Estimates only: a machine-learned model predicted what each named method would give, and no value below is a calculation or measurement. Some random noise has been added.

In this work, the E_bind (neutral pair from neutral constituents, positive means attraction) for an Ag_{i}-Li_{i} pair in wurtzite ZnO (P6_3mc, #186) at the ML-estimated DFT-HSE06 level is about 1.5 eV.
We report the ML-estimated DFT-HSE06 interstitial binding energy (relative to the existing neutral cluster and a distant neutral interstitial, positive if bound) for silicon-I containing interstitial C attached to a monovacancy with three Ge substituted in its first shell as 5.4 eV.
Next is Ag(001) on TiSi2(111) (C49 structure) with F impurities at 1.3e15 cm⁻² between them (remark: this method has passed no lab check, and failed one on pairs that react), where ML-estimated r2SCAN+rVV10 puts the work of separation (relaxed, with the impurity staying on whichever surface gives the lower energy) at 0.79 J/m2.
Density functional theory with ML-estimated DFT-HSE06 puts the binding energy (positive if they attract) (between neutral defects) for Cr at an interstitial site adjacent to a vanadium substitutional on Ce in ceria (CeO2) at about 3.25 eV.
We report the ML-estimated DFT-HSE06 complex binding energy (positive = bound) for neutral pair from neutral constituents for the complex formed by substitutional Ta and substitutional Sn (Ta_Si–Sn_Si) in elemental silicon as 0.9 eV.
The table lists the ML-estimated r2SCAN+rVV10 relaxed film-substrate work of separation for the Al3Sc(111)/TiSi2(111) (C49 structure) interface after the addition of H at 12.6 atoms per nm² (remark: this method has passed no lab check, and failed one on pairs that react) as 1.0 J/m2.
When the Al3Sc(111)-on-TiSi2(001) (C49 structure) interface carrying an amount of B equivalent to 3/4 ML (remark: not checked against measurements) is treated with ML-estimated DFT-r2SCAN, the relaxed work of adhesion is about 2.19 J/m2.
